ML-r2SCAN with HSE06 band edges predicts that a fluorine substitutional on oxygen (FO) in InBO3 (space group R-3c) (remark: further charges may be stable) has a transition level above valence band (+1/0) of 4.41 eV. ML-HSE06 on a learned potential's paths predicts that Ag migration by the interstitial mechanism in K2AgNbS4 (space group Fddd) (charge: 1, path: the easiest) has a migration barrier of 0.27 eV. ML-DFT (r2SCAN) gives Cl in Pd at 650 K a free energy of segregation to grain boundaries of -0.85 eV. ML-DFT (r2SCAN) predicts that the a-Al2O3/Pd3Mn interface, interfacial oxygen 2 nm⁻² (remark: a learned potential made the glass) has a unrelaxed work of separation of 1.73 J/m².